Machine-learning estimates, not calculations

When a Be_Si substitution paired with a N_i interstitial in 4H-SiC is calculated with ML-predicted HSE06 (remark: shallow levels aren't counted), the +2/+1 thermodynamic level (from VBM) is 0.13 eV.
We ran estimated HSE06 on an extra C atom between lattice sites directly beside Cu at an interstitial site in fluorite CaF2 (remark: shallow levels aren't counted) and found that its (-1/-2) level measured from the valence band maximum is 8.42 eV.
We ran ML-predicted HSE06 on the Be-on-B substitution directly beside Cu at a site normally held by B in bulk hexagonal BN (remark: shallow levels aren't counted) and found that its ε(-2/-3) referenced to the valence band edge is 4.31 eV.
We ran surrogate HSE06 on a complex of one C atom in place of a host O atom and the Li_Hf substitutional defect at nearest-neighbour separation in monoclinic HfO2 (space group P21/c) (remark: shallow levels aren't counted) and found that its E(-2/-3) − E_VBM is 4.16 eV.
We ran surrogate HSE06 on substitutional Ge on the Ga sublattice next to interstitial Ni in β-Ga2O3 (remark: shallow levels aren't counted) and found that its transition level above valence band (+3/+2) is 2.08 eV.
When C on the N site paired with a F atom at an interstitial site in wurtzite GaN is calculated with ML-estimated HSE06 (remark: shallow levels aren't counted), the transition level above valence band (-1/-2) is 1.88 eV.
When W substituting for Sn paired with interstitial C in α-SnO is calculated with surrogate HSE06 (remark: shallow levels aren't counted), the E(+2/+1) − E_VBM is 0.38 eV.
We ran ML-HSE06 on the first-neighbour pair formed by a single Au atom replacing C and one Li atom in an interstitial position in diamond (remark: shallow levels aren't counted) and found that its ε(+1/0) − E_V is 0.85 eV.
We ran ML-HSE06 on O on As's site next to a vacancy of Al in zinc-blende AlAs (remark: shallow levels aren't counted) and found that its ε(0/-1) referenced to the valence band edge is 0.77 eV.
When Ni on Ga's site next to a vacancy of As in zinc-blende GaAs is calculated with estimated HSE06 (remark: shallow levels aren't counted), the transition level above valence band (+2/0) is 0.18 eV.
We ran ML-estimated HSE06 on aluminum in place of one boron atom next to carbon on the boron site in zinc-blende BAs (remark: shallow levels aren't counted) and found that its transition level above valence band (0/-1) is 1.6 eV.
When La on In's site next to Mg on In's site in crystalline InGaZnO4, with Ga and Zn ordered in rows is calculated with ML-HSE06 (remark: shallow levels aren't counted), the transition level above valence band (0/-1) is 0.65 eV.
When Fe substituting for Ga next to a missing Ga atom in In0.5Ga0.5As, with In and Ga in alternate (001) planes (the real alloy is mostly random) is calculated with ML-estimated HSE06 (remark: shallow levels aren't counted), the thermodynamic charge transition level (-1/-2) from the valence band is 0.36 eV.
When Sr substituting for Zr next to Ta in place of one Hf atom in Hf0.5Zr0.5O2 in hafnia's polar orthorhombic form, with Hf and Zr in alternate (001) planes is calculated with ML-predicted HSE06 (remark: shallow levels aren't counted), the transition level above valence band (-1/-2) is 4.95 eV.
We ran ML-HSE06 on C replacing an Al atom paired with a Co interstitial in θ-Al2O3 (remark: shallow levels aren't counted) and found that its transition level for -2/-3 relative to the VBM is 6.22 eV.
When a complex of the Li_i defect and one Hf atom in place of a host Al atom at nearest-neighbour separation in wurtzite AlN (space group P63mc) is calculated with ML-estimated HSE06 (remark: shallow levels aren't counted), the transition level above valence band (+2/+1) is 4.08 eV.